Learned estimates of DFT results for possibly hypothetical materials (not simulated directly).

[ML-r²SCAN] hexagonal Y₃Al₄Ge₂ (P6̄2m): Drude plasma frequency = 3.29 eV
[ML-r²SCAN] orthorhombic LaN (lanthanum nitride) (Pnnm), (010) surface: valence band maximum below the vacuum level = 2.45 eV
[an ML model of a learned potential] amorphous Ge53Te47: specific mass = 5.37 g cm⁻³
[ML-r²SCAN] tetragonal Bi₂Ti₅Sn₁₇O₄₈ (I4₁/amd): effective mass (holes) = 3.9 m_e
[ML-r2SCAN+rVV10] B₇₇C₂₂H₁ glass (1.956 g/cc) (remark: a learned potential made the glass): formation energy = 0.35 eV atom⁻¹
[ML-r²SCAN] tetragonal Ba₂Ta₂GaSi₄Pd₄ (P4̄m2): enthalpy of formation = -0.57 eV atom⁻¹
[ML-r²SCAN] Au₃Ag/a-HfO₂ interface, interfacial oxygen 4.5 nm⁻² (remark: a learned potential made the glass): work of separation with slabs frozen at the interface geometry = 2.80 J m-2
[ML-PBEsol] monoclinic Al₁₃O₂₀ (C2/m): estimated energy gap = 0.00 eV
[ML-HSE06 with spin–orbit coupling] ZnₓCd₁₋ₓSe (x = 0.6875)/InAs₁₋ₓPₓ (x = 0.3125) heterojunction grown on GaAs(110) (remark: this method failed a lab check): conduction band offset Ec(InAs₀.₆₈₇₅P₀.₃₁₂₅) − Ec(Zn₀.₆₈₇₅Cd₀.₃₁₂₅Se) = -0.31 eV
[ML-r²SCAN] monoclinic Er₃IrS₂ (C2/m), (131) surface: surface formation energy = 0.86 J m-2
[ML-r2SCAN and PBEsol+U] tetragonal NaYbO₂ (I4₁/amd): electronic contribution to the dielectric constant = 3.99
[ML-r2SCAN+rVV10, averaged at 300 K] HgZn3Se2S2 (C2): ⟨mh*⟩ = 0.67 m_e